Estimates for ideal, clean interfaces

Ce(001) bonded to Si₃N₄(0001) (β-silicon nitride type) | ML-r²SCAN+rVV10 (remark: this method failed its lab check) | ideal work of separation (W_sep) 2.84 J m-2
hexagonal TaS₂(0001) on top of hexagonal TiB₂(0001) | ML-r²SCAN+rVV10 | separation work 3.57 J m-2
cubic TiN(100) on top of cubic YZn(100) | ML-r²SCAN+rVV10 | separation work 1.94 J m-2
CuAu(101) on WO3(010) (monoclinic tungsten trioxide structure) | ML-r²SCAN+rVV10 (remark: this method failed a lab check: a work of adhesion's change between two substrates) | ideal work of separation (W_sep) 0.47 J m-2